Surrogate-model predictions for materials that may not exist (not first-principles results)

At the ML-r2SCAN+rVV10 with HSE06 band edges level, monolayer GaTe on Pb(111) (remark: this method failed a lab check) shows an n-type barrier height of 0.44 eV.